Estimated by a model fitted to DFT

corundum-type Ga$_{2}$O$_{3}$(0001)–AgMg(110) interface | ML-estimated r²SCAN+rVV10 (remark: this method failed a lab check: a work of adhesion's change between two substrates) | interface separation energy 2.21 J/m²
face-centered cubic Ac(111) on top of hexagonal ScB$_{2}$(0001) | ML-estimated r²SCAN+rVV10 | work of separation per unit area 3.73 J/m²
trigonal CaCd$_{2}$As$_{2}$(10$\bar{1}$1) on top of orthorhombic OsP$_{2}$(101) | ML-estimated r²SCAN+rVV10 | work of separation per unit area 1.03 J/m²
Pm-3m VTc(100) on P4/mmm FeNi(001) | ML-estimated r²SCAN+rVV10 | work of separation per unit area 5.09 J/m²
monoclinic CoGe(100) on top of orthorhombic HfSi$_{2}$(010) | ML-estimated r²SCAN+rVV10 | work of separation per unit area 3.81 J/m²
Fm-3m Au(100) on P63/mmc Ti(10-10) | ML-estimated r²SCAN+rVV10 | work of separation per unit area 4.14 J/m²
α-Ga(001) on top of trigonal Ti$_{2}$O(0001) | ML-estimated r²SCAN+rVV10 | work of separation per unit area 3.42 J/m²
Sb$_{2}$O$_{3}$(100)–Nb(110) interface | ML-estimated r²SCAN+rVV10 (remark: this method failed a lab check: a work of adhesion's change between two substrates) | interface separation energy 0.81 J/m²
rhombohedral RbLuS$_{2}$(0001) on top of cubic Na$_{2}$S(111) | ML-estimated r²SCAN+rVV10 | work of separation per unit area 0.54 J/m²
AlB2-type YSi2(10-10)/rhombohedral RbLaS2(10-14) interface | ML-estimated r²SCAN+rVV10 (remark: this method failed a lab check: work of separation) | work of separation per unit area 0.65 J/m²
hexagonal TaS$_{2}$(0001) on top of trigonal Te(10$\bar{1}$0) | ML-estimated r²SCAN+rVV10 (remark: this method failed a lab check: work of separation) | work of separation per unit area 0.38 J/m²
Fm-3m TaC(100) on P-3m1 CaMg2As2(0001) | ML-estimated r²SCAN+rVV10 (remark: this method failed a lab check: work of separation) | work of separation per unit area 0.92 J/m²
orthorhombic RuB$_{2}$(001) on top of hexagonal YCu$_{5}$(11$\bar{2}$1) | ML-estimated r²SCAN+rVV10 | work of separation per unit area 3.96 J/m²
cubic TiNiSn(110) on top of cubic CdS(110) | ML-estimated r²SCAN+rVV10 | work of separation per unit area 2.08 J/m²
hexagonal Ta$_{2}$GaC(0001) on top of rhombohedral Sr$_{3}$P$_{2}$O$_{8}$(0001) | ML-estimated r²SCAN+rVV10 (remark: this method failed a lab check: work of separation) | work of separation per unit area 0.48 J/m²
cubic TaC(100) on top of trirutile MgSb$_{2}$O$_{6}$(001) | ML-estimated r²SCAN+rVV10 (remark: this method failed a lab check: work of separation) | work of separation per unit area 2.84 J/m²
cubic AuZn(111) on top of orthorhombic Ag$_{3}$AsS$_{4}$(010) | ML-estimated r²SCAN+rVV10 (remark: this method failed a lab check: work of separation) | work of separation per unit area 1.08 J/m²
cubic Laves phase YRh$_{2}$(110) on top of cubic MnS(100) | ML-estimated r²SCAN+rVV10 (remark: this method failed a lab check: work of separation) | work of separation per unit area 2.03 J/m²
P63/m PrBr3(10-10) on P-3m1 CaMg2Sb2(0001) | ML-estimated r²SCAN+rVV10 | work of separation per unit area 0.33 J/m²
hexagonal Ru(10$\bar{1}$1) on top of cubic Mo$_{3}$Si(100) | ML-estimated r²SCAN+rVV10 | work of separation per unit area 5.47 J/m²
BaO-terminated BaZrO$_{3}$(001)–Pb(001) interface | ML-estimated r²SCAN+rVV10 (remark: this method failed a lab check: a work of adhesion's change between two substrates) | interface separation energy 0.49 J/m²
cubic ScSb(100) on top of hexagonal YCu$_{5}$(0001) | ML-estimated r²SCAN+rVV10 | work of separation per unit area 2.09 J/m²
face-centered cubic Au(100) on top of monoclinic Gd$_{3}$BiO$_{3}$(100) | ML-estimated r²SCAN+rVV10 (remark: this method failed a lab check: work of separation) | work of separation per unit area 1.48 J/m²
cubic Cu$_{3}$Au(100) on top of trigonal Ta$_{2}$C(0001) | ML-estimated r²SCAN+rVV10 | work of separation per unit area 4.74 J/m²
trirutile MgSb$_{2}$O$_{6}$(001) on top of orthorhombic GeSe(100) | ML-estimated r²SCAN+rVV10 | work of separation per unit area 1.4 J/m²
cubic LaRh$_{2}$(100) on top of hexagonal Co(10$\bar{1}$0) | ML-estimated r²SCAN+rVV10 | work of separation per unit area 3.21 J/m²
hexagonal Ti$_{2}$AlC(0001) on top of orthorhombic Ir$_{2}$Si(001) | ML-estimated r²SCAN+rVV10 | work of separation per unit area 5.37 J/m²
F-43m YNiBi(110) on Pm-3m Ca3PN(110) | ML-estimated r²SCAN+rVV10 | work of separation per unit area 1.31 J/m²
M-LiTa$_{3}$O$_{8}$(110) on top of cubic RbBr(100) | ML-estimated r²SCAN+rVV10 | work of separation per unit area 0.27 J/m²
tetragonal Ta$_{2}$B(101) on top of hcp Er(0001) | ML-estimated r²SCAN+rVV10 | work of separation per unit area 3.5 J/m²
fcc Cu(100) on top of tetragonal Ba$_{2}$SnO$_{4}$(001) | ML-estimated r²SCAN+rVV10 (remark: this method failed a lab check: work of separation) | work of separation per unit area 0.75 J/m²
orthorhombic Cr$_{3}$C$_{2}$(001) on top of cubic CuI(100) | ML-estimated r²SCAN+rVV10 (remark: this method failed a lab check: work of separation) | work of separation per unit area 1.14 J/m²